Surrogate-model predictions

Task: estimate the ML-estimated r2SCAN+rVV10 result for an I4/mcm copper dialuminide (110)/R-3m KLaTe2(01-12) junction (remark: this method failed a lab check: work of separation).
Answer: W_sep 0.82 J m⁻²

Q: What does ML-estimated r2SCAN+rVV10 give for I4/mmm TaNi2(110) on Pnma ZrPtGe(001)?
A: The W_sep is 4.04 J m⁻².